According to ML-r²SCAN, Ir₄NiTi₅ [R3̄m, #166] has a lowest plasmon energy ħω_pl of 13 eV.

At the ML-r²SCAN level, Au₈Ca₃Ga₆Mg₆Nb₂ [R3̄, #148] shows a lowest plasmon energy ħω_pl of 12 eV.

At the ML-r²SCAN level, Au₃Ca₄CeGa₂Rh [Cm, #8] shows a lowest plasmon energy ħω_pl of 11 eV.

According to ML-r²SCAN, Co₃Ga₂SbSn [Imm2, #44] has a lowest plasmon energy ħω_pl of 17 eV.

According to ML-r²SCAN, HfVZn₂ [P4/nmm, #129] has a lowest plasmon energy ħω_pl of 16 eV.

At the ML-r²SCAN level, Mo₃NbV₈ [P3m1, #156] shows a lowest plasmon energy ħω_pl of 11 eV.

At the ML-r²SCAN level, ZrRu2IrGa4 [R-3m] shows a lowest plasmon energy ħω_pl of 20 eV.

According to ML-r²SCAN, CeIn [Pmmm, #47] has a lowest plasmon energy ħω_pl of 12 eV.

According to ML-r²SCAN, N₆ScSi₂Zr₃ [C2/m, #12] has a lowest plasmon energy ħω_pl of 9 eV.

At the ML-r²SCAN level, Al₃Hf₃Pd₂Rh [P6̄2m, #189] shows a lowest plasmon energy ħω_pl of 16 eV.

At the ML-r²SCAN level, AlO₄Sr₂ [I4/mmm, #139] shows a lowest plasmon energy ħω_pl of 2 eV.

At the ML-r²SCAN level, AuCuSc [P4/nmm, #129] shows a lowest plasmon energy ħω_pl of 12 eV.

At the ML-r²SCAN level, BrORu₂ [P4/mmm, #123] shows a lowest plasmon energy ħω_pl of 10 eV.

At the ML-r²SCAN level, HfSiV₆ [Pm3̄, #200] shows a lowest plasmon energy ħω_pl of 20 eV.

At the ML-r²SCAN level, Bi₂Pt₃Sc₅VZn₉ [P4/mmm, #123] shows a lowest plasmon energy ħω_pl of 14 eV.

At the ML-r²SCAN level, Ag₇Ba₂Mg₁₂ [P6̄, #174] shows a lowest plasmon energy ħω_pl of 9 eV.